| crystal | symmetry | functional | solar absorptance of an opaque sample [%] |
|---|---|---|---|
| CaAg₂Bi₂ | I4/mmm, #139 | ML-r2SCAN+rVV10 | 46.6 |
| HfNbCu₂Ga₄ | P4mm, #99 | ML-r²SCAN | 45.3 |
| Ti₃In₄ | C222₁, #20 | ML-r²SCAN | 45.5 |
| Mg₂C₅B₂As | P4/mbm, #127 | ML-r²SCAN | 57.7 |
| MgCu₈Ge₂ | C2/m, #12 | ML-r²SCAN | 27.2 |
| ZrSiAlN | P-6m2 | ML-r²SCAN | 42.7 |
| Ce₃InN | Cmcm, #63 | ML-r²SCAN | 45.1 |
| La₃NiRh₂In₃ | C2/m, #12 | ML-r²SCAN | 42.9 |
| SrMgPt₂P₂ | P-3m1, #164 | ML-r²SCAN | 45.2 |
| Ti₅GaZn₄ | P4/mmm, #123 | ML-r²SCAN | 44.3 |
| K₈AlTe₆ | P6₃/m, #176 | ML-r2SCAN+rVV10 | 83.2 |
| Y₃Pd₄Sn₄ | Immm, #71 | ML-r²SCAN | 48.3 |
| GeAu2 | P-3m1 | ML-r²SCAN | 23.7 |
| Sn3NbS4 | Cmmm | ML-r2SCAN+rVV10 | 49.3 |
| Er₄LuNi₁₃B₆ | I2₁2₁2₁, #24 | ML-r²SCAN | 40.4 |
| ReGe₂ | P-6m2, #187 | ML-r²SCAN | 53.3 |
| NiIr₃Ag₂ | P-3m1, #164 | ML-r²SCAN | 25.9 |
| SrAuGa₂Al | Imm2, #44 | ML-r²SCAN | 38.3 |
| La₃TeZn₂ | P4/mmm, #123 | ML-r²SCAN | 43.9 |
| La3RhAg2 | P4/mmm | ML-r²SCAN | 43.0 |
| Cr₄Si₃W₂Se₁₃ | P-4m2, #115 | ML-r²SCAN | 68.5 |
| Er₂Sc₄B₂Pd₅Pt₂ | P1, #1 | ML-r²SCAN | 45.2 |
| MgRhCu | Pnma, #62 | ML-r²SCAN | 38.6 |
| LaCo2Ge2 | P4/nmm | ML-r²SCAN | 46.1 |